Properties predicted by machine learning (not simulated directly)

hexagonal HfS₂ (space group P6₃/mmc), Gd-on-Hf substitution, under the most favorable growth conditions for the defect | ML-r2SCAN+rVV10 with HSE06 band edges (remark: further charges may be stable) | defect formation energy at mid-gap: 1.05 eV
tetragonal Ca₄GeAs₄ (space group P4₂/nmc), Ge-on-As antisite defect, under the most favorable growth conditions for the defect | ML-r2SCAN with HSE06 band edges (remark: further charges may be stable) | defect formation energy at mid-gap: 1.02 eV